Crystal, Symmetry, Method, Hole effective mass m_h* [m0]
Rb2Se5, "P2_12_12_1, no. 19", ML-r²SCAN+rVV10, 2.8